A machine-learned model estimated all of the following values to approximate the stated functional; they are not calculations or measurements. Some random noise has been added.

[ML-predicted r2SCAN] The solute segregation energy (energy with the dopant at its preferred interface site less that with it in the semiconductor) for interstitial Mo at the interface of Si(001) with an overlayer of YCu5 (remark: an idealized interface) is about -2.1 eV.
Here the work of separation (relaxed separated slabs minus the joined interface, per unit area, with the impurity on its preferred side) for Cu(001) in contact with MgCO3(10-14) (calcite structure) across an interface containing S impurities at 7.9e14 cm⁻² (remark: this method failed a lab check: a work of adhesion's change between two substrates) is given by ML-predicted r2SCAN+rVV10 as 0.4 J/m².
Modelling Sb on the Si sublattice at the Ti/SiGe(110) interface (remark: an idealized interface) with ML-predicted r2SCAN, one finds that the bulk-to-interface transfer energy (dopant energy at the best interface site minus that in the semiconductor) is -1.5 eV.
With the ML-predicted HSE06 functional, the neutral binding energy (referenced to the two isolated neutral defects, positive if pairing is favoured) for the Ta-on-Ge substitution next to a single Se atom replacing Ge in SiGe works out to 0.7 eV.
The predicted best-site segregation energy for Se on the Si sublattice at the boundary between Si(001) and a film of Hf3Si2 (remark: an idealized interface), using ML-predicted r2SCAN, is -2.2 eV.
Turning to silicon containing the Ru_i defect attached to a single Sn4V defect (remark: all defects neutral), the ML-predicted HSE06 incremental interstitial binding energy amounts to about 1.8 eV.
The ML-predicted r2SCAN+rVV10 value of the work of separation (relaxed separated slabs minus the joined interface, per unit area, with the impurity on its preferred side) for an interface holding 11.5 atoms of H per square nanometre between Rh(111) and Al2O3(0001) (corundum structure) (remark: this method failed a lab check: a work of adhesion's change between two substrates) is about 1.0 J/m2.
Method: ML-predicted HSE06; property: interstitial trapping energy (energy before capture minus energy after, neutral charge states throughout); structure: the complex formed when a single Cu interstitial joins a vacant site bordered by three Sn in substitutional positions in Ge (Fd-3m); value: 2.1 eV.
For an interface between Li (bcc) and SiGe(110) containing a single Au interstitial (remark: an idealized interface), we find the ML-predicted r2SCAN dopant segregation energy (best interface site relative to the semiconductor interior, negative if the interface is preferred) to be -2.5 eV.
Using ML-predicted r2SCAN, we find that the best-site segregation energy (interface minus semiconductor interior) for an interstitial Zn atom at the interface between Cr and Si(111) (remark: an idealized interface) is -2.00 eV.
For the Ni_i defect placed at the amorphous Ga0.7La0.3O1.5-on-Si(001) interface (remark: an idealized interface; a learned potential made the glass), we find the ML-predicted r2SCAN dopant segregation energy (best interface site relative to the semiconductor interior, negative if the interface is preferred) to be 0.05 eV.
Note that the ML-predicted r2SCAN+rVV10 relaxed film-substrate work of separation for Ni(001) on In2O3(110) (bixbyite structure) with Cl at an areal density of 5.5 nm^-2 where the two meet (remark: this method failed a lab check: a work of adhesion's change between two substrates) is about 0.4 J/m2.
For SiGe with substitutional Pt on the Ge site sitting right next to an extra Na atom between lattice sites, the binding energy (energy released when two neutral defects form a neutral pair) at the ML-predicted HSE06 level of theory is 1.31 eV.
ML-predicted r2SCAN | an interface holding 7.1e14 B atoms per square centimetre between Re(0001) and ζ-Fe2N-type Mo2C(111) (remark: not checked against measurements) | relaxed film-substrate work of separation | 4.3 J/m2
In ML-predicted r2SCAN, the relaxed film-substrate work of separation associated with a layer of Zn(0001) on a substrate of LaScO3(100) (orthorhombic perovskite structure) with P at a coverage of 0.59 ML sandwiched between them (remark: not checked against measurements) is about 0.6 J/m2.
